Estimates, from a fitted model

For each compound: ML-estimated thermal conductivity [W/(m K)]; ML-estimated melting point T_m [kelvin]; ML-estimated shear modulus [GPa]; ML-estimated formation energy [eV/atom]; ML-estimated Debye temperature Θ_D [K]
CuSnPS3F: 0.80, 834, 17, -0.78, 231
TmNiAs (space group F-43m): 3.07, 1805, 65, -1.10, 340
RbTe2Cl5: 0.68, 529, 7.4, -1.02, 147
Ag0.38Cs0.62CoO2.06 (silver cesium cobalt oxide): 2.56, 1289, 25, -1.26, 263
MnSe3O: 1.85, 808, 16, -0.60, 209
H2HfTeO6: 3.73, 1267, 63, -1.91, 451
V2.6128Cu0.2272O4 (vanadium copper oxide): 5.1, 1893, 75, -2.46, 586
Cd3SnO (cadmium tin oxide) (space group Pm-3m, no. 221): 12.7, 666, 12, -0.39, 143